Estimates for ideal, clean interfaces

With ML-r2SCAN+rVV10, we obtain for Ta2GaC(0001) deposited on sodium(100) a work per unit area to separate the interface into two free surfaces of 1.53 J/m^2.
Calculations on Pa-3 PdSb2(111) on P63mc BeO(0001)A with ML-r2SCAN+rVV10 (remark: this method failed a lab check: work of separation) yield a work per unit area to separate the interface into two free surfaces of 0.77 J/m^2.
Calculations on hexagonal carbon(0001) deposited on indium phosphide (111)B with ML-r2SCAN+rVV10 (remark: this method failed a lab check: work of separation) yield a work per unit area to separate the interface into two free surfaces of 0.3 J/m^2.
Calculations on indium(001) deposited on osmium diantimonide (110) with ML-r2SCAN+rVV10 (remark: this method failed a lab check: work of separation) yield a work per unit area to separate the interface into two free surfaces of 1.43 J/m^2.
With ML-r2SCAN+rVV10, we obtain for cobalt monoboride (210) deposited on lithium antimonide (110) (remark: this method failed a lab check: work of separation) a work per unit area to separate the interface into two free surfaces of 1.86 J/m^2.
With ML-r2SCAN+rVV10, we obtain for FeCo(110) deposited on zirconium disilicide (010) a work per unit area to separate the interface into two free surfaces of 4.65 J/m^2.
Calculations on R3m KBrO3(11-20) on R-3m Sb2Te3(0001) with ML-r2SCAN+rVV10 yield a work per unit area to separate the interface into two free surfaces of 0.25 J/m^2.
With ML-r2SCAN+rVV10, we obtain for gallium(III) selenide (010) deposited on yttrium scandate (100) a work per unit area to separate the interface into two free surfaces of 1.13 J/m^2.
With ML-r2SCAN+rVV10, we obtain for nickel monoaluminide (111) deposited on CaMg2Bi2(0001) (remark: this method failed a lab check: work of separation) a work per unit area to separate the interface into two free surfaces of 2.12 J/m^2.
With ML-r2SCAN+rVV10, we obtain for TiRu(110) deposited on indium monotelluride (111) a work per unit area to separate the interface into two free surfaces of 2.16 J/m^2.
Calculations on I4/mcm Ta2Ni(101) on Fm-3m MgO(100) with ML-r2SCAN+rVV10 (remark: this method failed a lab check: work of separation) yield a work per unit area to separate the interface into two free surfaces of 1.47 J/m^2.
With ML-r2SCAN+rVV10, we obtain for neodymium hexaboride (111) deposited on platinum(II) sulfide (110) (remark: this method failed a lab check: work of separation) a work per unit area to separate the interface into two free surfaces of 1.85 J/m^2.